According to ML-r²SCAN+rVV10, InEr3Te4 in I422 has a density of 7.96 g/cm³.
At the ML-r2SCAN level, Ca2Pd3Ag in P63/mmc shows a permittivity at 633 nm (ε1) of -4.1.
At the ML-r2SCAN level, Ba2Zn3Ge in #69 shows a wavelength (dip in reflectance) of 486 nm.
According to ML-r²SCAN+rVV10, Ba3Sr3P4As2 in #189 has a universal anisotropy index of 0.090.
According to ML-r2SCAN, La2NiRu3 in #111 has a daylight through a 10 nm film of 15.8 %.
According to ML-r²SCAN+rVV10 and r²SCAN, Cd3Mg2TeSe4 in #44 has a largest shear thickness coupling k2 of 2.9 %.
At the ML-r²SCAN shifted to the HSE06 gap level, Na2BeZn3In2S8 in #121 shows an efficiency of an ideal solar cell 0.5 μm thick by direct absorption of 4.5 %.
According to ML-r²SCAN+rVV10, CsLaZn2F8 in R-3 has a distance to the next valence band of 0.003 eV.
At the ML-r2SCAN level, Li2ZrTlSe4 in #121 shows an elastic constant (C12) of 30 GPa.
At the ML-r2SCAN level, Hf4Al3In9Ir2 in #41 shows a wavelength (dip in reflectance) of 475 nm.
At the ML-r²SCAN+U shifted to the HSE06 gap level, BaCrCO6 in #149 shows a direct absorption at 589 nm of 0.0 per μm.
At the ML-r²SCAN+rVV10 shifted to the HSE06 gap level, Sr3Sc2Sb4 in #12 shows an estimated onset above band gap of 0.364 eV.
At the ML-r2SCAN level, LaZnSbO in P4/nmm shows a states at the Fermi level of 0.0281 per eV per atom.
At the ML-r²SCAN+rVV10 level, La2BiTe in #166 shows a bulk over shear modulus of 1.87.
According to ML-r2SCAN, SmFe4Ge8 in #1 has a Young's modulus of 148 GPa.
At the ML-r²SCAN+U level, Sr2CoF6 in P4/nmm shows a longitudinal sound speed of 5.00 km/s.
At the ML-r²SCAN + SOC level, TiGeSe4 in #36 shows a r2SCAN gap with the coupling of 0.45 eV.
At the ML-r2SCAN level, BaTb9Mg6Al6Cu in #123 shows a resistivity times mean free path along best axis of 26.7 ×10⁻¹⁶ Ω m².
According to ML-r2SCAN, La2Pt4Al3Sn in #115 has a highest plasma frequency of 4.91 eV.
At the ML-r2SCAN level, CaPdGa6 in P4/mmm shows an interband ε2 (1.5 eV) of 20.7.
At the ML-r2SCAN level, Ag2Ga2TeS3 in #5 shows a highest polar longitudinal frequency of 367 cm-1.
According to ML-r²SCAN shifted to the HSE06 gap, LaK2F8 in #97 has an onset of direct absorption at 10 per μm of 3.46 eV.
According to ML-r2SCAN, Mg3SrO4 in #215 has a size of hydrostatic d of 0.00 pC/N.
According to ML-r2SCAN, SrPd2PtGa in #186 has an elastic constant (C33) of 161 GPa.